Rough figures, taken from calculations and perturbed at random

approximate HSE06 gives the (V_N + C_N) complex in h-boron nitride [No. 194] (remark: C_N–v_N(0) has rearranged away from the named sites) an E(+/0) - E_VBM of 0.57 eV.